Machine-learning estimates, not calculations

{"formula": "wurtzite BeO", "case": "Te_O–V_O pair [+2]", "xc": "surrogate r2SCAN", "migration barrier [eV]": 4.12}
{"formula": "HfO2", "sg": "Pca21", "case": "sulfur replacing an oxygen atom beside calcium on the hafnium site", "xc": "surrogate HSE06", "binding energy (positive if they attract) (Ca_Hf(-2) + S_O(+2) → Ca_Hf–S_O(0)) [eV]": 1.33}
{"formula": "MgO", "sg": "Fm-3m", "case": "Fe_i^+3, rock-salt", "xc": "ML-r2SCAN", "migration barrier [eV]": 0.77}
{"formula": "rutile GeO2", "case": "C on the Ge sublattice and Ga at a site normally held by Ge on neighbouring sites", "xc": "surrogate HSE06", "remark": "shallow levels aren't counted", "transition level above valence band (+1/0) [eV]": 0.18}
{"formula": "Si", "case": "mobile interstitial Mg [0], diamond-cubic", "xc": "ML-estimated r2SCAN", "energy barrier for diffusion (excluding formation) [eV]": 1.23}
{"formula": "θ-Al2O3", "case": "Hf_Al-C_i complex", "xc": "ML-estimated HSE06", "binding energy evaluated at mid-gap [eV]": 0.53}
{"formula": "wurtzite GaN", "sg": "P63mc", "case": "Si_N-Ti_Ga complex", "xc": "ML-predicted HSE06", "remark": "shallow levels aren't counted", "+2/+1 level relative to the VBM [eV]": 0.63}
{"formula": "germanium", "case": "complex of As replacing a Ge atom and a Cr atom at an interstitial site", "xc": "ML-predicted HSE06", "remark": "shallow levels aren't counted", "transition level above valence band (+2/+1) [eV]": 0.3}
{"formula": "β-Ga2O3", "case": "mobile interstitial Ni carrying total charge +3", "xc": "ML-predicted r2SCAN", "activation energy for migration [eV]": 0.51}
{"formula": "tetragonal ZrO2", "case": "Cl on the O site paired with a O vacancy with charge +1", "xc": "surrogate HSE06", "migration barrier [eV]": 2.67}
{"formula": "4H-SiC", "case": "nearest-neighbor pair of a Sn atom occupying a C site and As in place of one Si atom", "xc": "surrogate HSE06", "binding energy (positive if they attract) (As_Si(+1) + Sn_C(+1) → As_Si–Sn_C(+2)) [eV]": -0.27}
{"formula": "Cu2O", "sg": "Pn-3m", "case": "Mn in interstitial configuration, q = +2, cuprite", "xc": "ML-estimated r2SCAN", "migration barrier [eV]": 0.49}
{"formula": "anatase TiO2", "case": "W at a site normally held by Ti and Zr on the Ti sublattice side by side", "xc": "ML-estimated HSE06", "binding energy evaluated at mid-gap [eV]": 0.01}
{"formula": "GaAs", "case": "+1 state of the Re_Ga–V_Ga complex, zinc-blende", "xc": "estimated r2SCAN", "migration barrier [eV]": 2.34}
{"formula": "α-quartz SiO2", "case": "Al_Si substitution next to copper on the silicon site", "xc": "ML-estimated HSE06", "neutral binding energy [eV]": 1.1}
{"formula": "Hf0.5Zr0.5O2 in hafnia's polar orthorhombic form, with Hf and Zr in alternate (001) planes", "case": "Cd at a Zr site paired with Y on the Zr site", "xc": "ML-HSE06", "remark": "shallow levels aren't counted", "ε(0/-1) − E_V [eV]": 0.87}
{"formula": "InP", "case": "N(i) in charge state -1, zinc-blende", "xc": "ML-predicted r2SCAN", "diffusion barrier [eV]": 1.56}
{"formula": "beta-Si3N4", "sg": "P63/m", "case": "germanium in place of one silicon atom next to a P_Si substitution", "xc": "estimated HSE06", "remark": "shallow levels aren't counted", "-1/-3 ionization level above the VBM [eV]": 4.99}
{"formula": "diamond", "case": "Te at a site normally held by C and interstitial Na on neighbouring sites", "xc": "ML-HSE06", "remark": "shallow levels aren't counted", "+1/0 charge-state transition energy above the VBM [eV]": 4.76}
{"formula": "CoSi2", "case": "Br_Si with a neighbouring V_Si, fluorite-type", "xc": "estimated r2SCAN", "migration enthalpy [eV]": 1.65}
{"formula": "wurtzite ZnO", "case": "Cl_i-Ni_i pair", "xc": "ML-predicted HSE06", "remark": "shallow levels aren't counted", "transition level for +3/+2 relative to the VBM [eV]": 0.45}
{"formula": "InGaZnO4", "sg": "P2/m", "case": "substitutional Fe on the Zn site immediately neighbouring Hf at a site normally held by Zn, an ordered alloy", "xc": "ML-predicted HSE06", "remark": "shallow levels aren't counted", "+3/+2 ionization level above the VBM [eV]": 1.46}
{"formula": "zinc-blende AlAs", "case": "Hf on Al's site next to In on Al's site", "xc": "ML-estimated HSE06", "binding energy (positive if they attract) (Hf_Al(+1) + In_Al(0) → Hf_Al–In_Al(+1)) [eV]": 0.03}
{"formula": "Si2N2O", "sg": "Cmc21", "case": "Ca on Si's site next to interstitial Co", "xc": "estimated HSE06", "remark": "shallow levels aren't counted", "E(0/-1) − E_VBM [eV]": 2.32}
{"formula": "cubic ZnS", "case": "Mg_Zn substitution paired with the zinc vacancy", "xc": "surrogate HSE06", "remark": "shallow levels aren't counted", "transition level below conduction band (+1/0) [eV]": 3.23}
{"formula": "ZnSe", "sg": "F-43m", "case": "diffusing Ga interstitials carrying total charge +3, zinc-blende", "xc": "surrogate r2SCAN", "migration barrier [eV]": 1.29}
{"formula": "fluorite CaF2", "case": "Ga_Ca-N_i pair", "xc": "estimated HSE06", "remark": "shallow levels aren't counted", "ε(+2/+1) above the valence band maximum [eV]": 3.2}
{"formula": "2H-WSe2", "sg": "P63/mmc", "case": "complex of substitutional Sc on the W sublattice and a Mn interstitial", "xc": "surrogate HSE06", "remark": "shallow levels aren't counted", "transition level above valence band (+1/0) [eV]": 0.76}
{"formula": "bulk hexagonal BN", "case": "1NN complex of the Ga-on-N substitution with interstitial O", "xc": "ML-HSE06", "complex binding energy, Ga_N(0) + O_i(0) → Ga_N–O_i(0) [eV]": 3.32}
{"formula": "Y2O3", "case": "Te_int [+6], bixbyite", "xc": "estimated r2SCAN", "diffusion barrier [eV]": 2.81}
{"formula": "fluorite CeO2", "case": "first-neighbour pair formed by a single As atom replacing O and Mg at a site normally held by Ce", "xc": "ML-estimated HSE06", "complex binding energy, As_O(0) + Mg_Ce(-2) → As_O–Mg_Ce(-2) [eV]": 1.1}
{"formula": "wurtzite AlN", "sg": "P63mc", "case": "Mn substituting for Al next to Ta on the Al site", "xc": "ML-predicted HSE06", "remark": "shallow levels aren't counted", "energy of the +3/+2 transition above the valence band top [eV]": 0.25}